Machine-learning estimates, not calculations

Formula, Method, Work of separation [J/m^2]
AgSbF6(100)/SiC2N4(100) junction, estimated r2SCAN+rVV10, 0.82
R-3m NaHF2(01-12) on R-3m KTbS2(10-14), estimated r2SCAN+rVV10, 0.37